Surrogate-model predictions

ML-estimated r²SCAN+rVV10 run on Na(110) on YOF(0001) (rhombohedral oxyfluoride structure) (remark: this method failed a lab check: a work of adhesion's change between two substrates) finished: ideal work of separation = 0.46 J m-2
ML-estimated r²SCAN+rVV10 run on I4/mmm MoSi2(001) on Pm-3m TmIn3(100) finished: ideal work of separation = 2.57 J m-2
ML-estimated r²SCAN+rVV10 run on R-3 CaSnO3(01-12) on P-3m1 HfS2(0001) finished: ideal work of separation = 0.37 J m-2
ML-estimated r²SCAN+rVV10 run on rhombohedral scandium chloride (0001)/cubic boron phosphide (111)B finished: ideal work of separation = 0.21 J m-2
ML-estimated r²SCAN+rVV10 run on α-Pt2Si(101)/orthorhombic niobium monoboride (010) finished: ideal work of separation = 4.28 J m-2
ML-estimated r²SCAN+rVV10 run on tetragonal tin monoxide (001)/trigonal Ag2BaS2(0001) finished: ideal work of separation = 0.73 J m-2
ML-estimated r²SCAN+rVV10 run on B2 TiRe(100)/tetragonal V8N(110) finished: ideal work of separation = 7.42 J m-2
ML-estimated r²SCAN+rVV10 run on P3221 SiO2(01-11) on R-3m RbLuO2(10-14) finished: ideal work of separation = 0.99 J m-2
ML-estimated r²SCAN+rVV10 run on Fm-3m Pt(100) on P42/n Zr3Ge(100) finished: ideal work of separation = 5.67 J m-2
ML-estimated r²SCAN+rVV10 run on tetragonal dizirconium silicide (001)/bcc sodium(100) finished: ideal work of separation = 1.11 J m-2
ML-estimated r²SCAN+rVV10 run on hexagonal aluminum diboride (0001)/tetragonal copper indium diselenide (103) (remark: this method failed a lab check: work of separation) finished: ideal work of separation = 1.25 J m-2
ML-estimated r²SCAN+rVV10 run on Pd(001) on Si3N4(10−10) (β-silicon nitride structure) (remark: this method failed its lab check) finished: ideal work of separation = 2.58 J m-2
ML-estimated r²SCAN+rVV10 run on rhombohedral RbDyO2(10-14)/cubic rubidium iodide (100) finished: ideal work of separation = 0.29 J m-2
ML-estimated r²SCAN+rVV10 run on AlB2-type yttrium disilicide (11-20)/hexagonal nickel nitride (0001) finished: ideal work of separation = 3.59 J m-2
ML-estimated r²SCAN+rVV10 run on cubic iridium(111)/hexagonal palladium monotelluride (10-10) finished: ideal work of separation = 2.33 J m-2
ML-estimated r²SCAN+rVV10 run on hexagonal LaZn5(11-21)/orthorhombic beryllium silicon nitride (010) (remark: this method failed a lab check: work of separation) finished: ideal work of separation = 1.97 J m-2
ML-estimated r²SCAN+rVV10 run on P63/mmc Ti2AlC(0001) on Cmcm VB(001) finished: ideal work of separation = 4.92 J m-2
ML-estimated r²SCAN+rVV10 run on trigonal bismuth phosphate (10-10)/rock-salt cadmium oxide (100) finished: ideal work of separation = 0.92 J m-2
ML-estimated r²SCAN+rVV10 run on cubic TiIr3(100)/rhombohedral LiPb(10-11) finished: ideal work of separation = 3.29 J m-2
ML-estimated r²SCAN+rVV10 run on tetragonal tantalum dioxide (110)/hexagonal nickel antimonide (10-11) finished: ideal work of separation = 1.28 J m-2
ML-estimated r²SCAN+rVV10 run on monoclinic molybdenum dioxide (010)/cubic scandium trialuminide (100) finished: ideal work of separation = 2.57 J m-2
ML-estimated r²SCAN+rVV10 run on P42/nmc HfO2(100) on P4/nmm BiOBr(001) finished: ideal work of separation = 0.31 J m-2
ML-estimated r²SCAN+rVV10 run on hexagonal SrAg5(11-21)/brownmillerite-type dicalcium aluminate (010) (remark: this method failed a lab check: work of separation) finished: ideal work of separation = 1.14 J m-2
ML-estimated r²SCAN+rVV10 run on tetragonal Na2HgO2(001)/scheelite calcium tungstate (001) finished: ideal work of separation = 0.36 J m-2
ML-estimated r²SCAN+rVV10 run on cubic SiGe(110)/cubic strontium titanate (110) finished: ideal work of separation = 1.79 J m-2
ML-estimated r²SCAN+rVV10 run on Fm-3m HoAs(100) on I4/mcm Hf2Ge(211) finished: ideal work of separation = 1.83 J m-2
ML-estimated r²SCAN+rVV10 run on Pnma Sb2S3(100) on R3c BiAlO3(11-20) finished: ideal work of separation = 0.59 J m-2
ML-estimated r²SCAN+rVV10 run on fcc palladium(111)/δ-Ni2Si(001) finished: ideal work of separation = 4.55 J m-2
ML-estimated r²SCAN+rVV10 run on C2/c Pd5B2(100) on F-43m SiGe(110) (remark: this method failed a lab check: work of separation) finished: ideal work of separation = 2.77 J m-2
ML-estimated r²SCAN+rVV10 run on cubic ScPt(111)/orthorhombic Ag2BaSnSe4(010) (remark: this method failed a lab check: work of separation) finished: ideal work of separation = 1.89 J m-2
ML-estimated r²SCAN+rVV10 run on trigonal titanium ditelluride (0001)/orthorhombic hafnium monosilicide (001) finished: ideal work of separation = 1.23 J m-2
ML-estimated r²SCAN+rVV10 run on Fm-3m Ir2P(110) on F-43m GaAs(100) (remark: this method failed a lab check: work of separation) finished: ideal work of separation = 2.8 J m-2